Surrogate-model predictions for known or invented materials (not simulated directly).

Compound; Symmetry; System; Method; Result
KLaCdTe3; P4/nmm; -; ML-r²SCAN; κ_L (avg., isotopically pure, 300 K, r2SCAN-BTE) 1.01 W/m-K
B2 Ca1 Hf1 O6; R-3, No. 148; -; ML-r²SCAN; κ_L (avg., isotopically pure, 300 K, r2SCAN-BTE) 7.2 W/m-K
SiTe4As2Se2; P-43m; -; ML-r2SCAN+rVV10; κ_L (avg., isotopically pure, 300 K, r2SCAN-BTE) 0.63 W/m-K
BaAuSF; Cmme; at 300 K; ML-r²SCAN; lattice thermal conductivity κ_l in the absence of isotopic disorder 2.31 W/m-K
Ag1 Sc1 Te2; P-3m1, No. 164; at a temperature of 300 K; ML-r2SCAN+rVV10; lattice thermal conductivity κ_l in the absence of isotopic disorder 1.02 W/m-K
Cs3K3Tc2O8; P-1; at 300 K; ML-r²SCAN; lattice thermal conductivity κ_l in the absence of isotopic disorder 0.60 W/m-K
Al1 As9 In8; I-4m2, No. 119; at a temperature of 300 K; ML-r2SCAN+rVV10; lattice thermal conductivity κ_l in the absence of isotopic disorder 15.5 W/m-K
TlBa2Cu2AmO7; Pmm2; at 300 K; ML-r2SCAN+U; lattice thermal conductivity κ_l in the absence of isotopic disorder 2.35 W/m-K
Ag2 Ca1 Ge1 S4; I-42m, No. 121; -; ML-r²SCAN; κ_L (avg., isotopically pure, 300 K, r2SCAN-BTE) 0.58 W/m-K
Ac1 Cl1 Ni1; P-3m1, No. 164; -; ML-r2SCAN+rVV10; κ_L (avg., isotopically pure, 300 K, r2SCAN-BTE) 3.08 W/m-K
YSc4Cu3Te8S2; Pnma; -; ML-r2SCAN+rVV10; κ_L (avg., isotopically pure, 300 K, r2SCAN-BTE) 1.10 W/m-K
Ge1 La1 O6 Sb1; P312, No. 149; -; ML-r²SCAN; κ_L (avg., isotopically pure, 300 K, r2SCAN-BTE) 9.0 W/m-K